Estimated by a model fitted to DFT

[ML-HSE06] zinc-blende GaAs, substitutional F on the As site and In on the Ga sublattice on neighbouring sites (remark: shallow levels aren't counted): thermodynamic +2/0 level above the valence band = 0.6 eV